Rb₃CeSc₂Te₆ (C2/m) | ML-r²SCANh | electronic permittivity 5.55
Ce₃O₄Br (Cmcm) | ML-r²SCAN+U and HSE06 | electronic permittivity 3.91